# Properties predicted by machine learning for real and hypothetical materials (not first-principles results)

La2Co4GaP3 (P-4m2) was studied in ML-r2SCAN, where its bulk modulus equals 132 GPa.
In1 Ni6 Ta1 (P63/mmc) was studied in ML-r²SCAN+rVV10, where its bulk modulus equals 214 GPa.
Cs2 Ge1 Li2 O4 (Ibam) was studied in ML-r2SCAN, where its bulk modulus equals 46.6 GPa.
Fe3ZnAu (R-3m) was studied in ML-r2SCAN, where its bulk modulus equals 143 GPa.
Within ML-r2SCAN, Ba2 Cu1 Pd1 (R3m) is found to have a bulk modulus of 17.9 GPa.
Be4Al7BO16 (P1) was studied in ML-r2SCAN, where its bulk modulus equals 231 GPa.
Hf2Ca3 (Fmmm) was studied in ML-r2SCAN, where its bulk modulus equals 30.5 GPa.
Within ML-r2SCAN, Zr3NbGa8 (R3m) is found to have a bulk modulus of 128 GPa.